Approximate values: calculated results with some random noise added.

When Sr0.5Pb0.5TiO3/NaNbO3 on SrTiO3(001) (remark: this method failed a lab check: barrier for electrons) is treated with approximate dielectric-dependent hybrid + SOC, the electron barrier from the first layer into the second is about -0.16 eV.
Turning to a Ta atom occupying a Mo lattice site adjacent to a Cl atom occupying a S lattice site in 2H-molybdenum(IV) sulfide (P6_3/mmc), the approximate HSE06 hybrid DFT binding energy (positive if they attract) (between neutral defects) amounts to 1.1 eV.
The approximate r2SCAN meta-GGA data give the transition level above valence band (0/-1) for an O atom occupying a N lattice site adjacent to a C atom occupying a B lattice site in cubic boron nitride (F-43m) as 4.58 eV.
What does approximate r2SCAN meta-GGA give for the energy relative to the main interface site (in place of Si, in the interior of Si) of beryllium substituted for germanium or silicon at the interface of Ge grown on Si(111) (areal density 1.95 × 10¹⁴ cm⁻²)? about 1.2 eV.
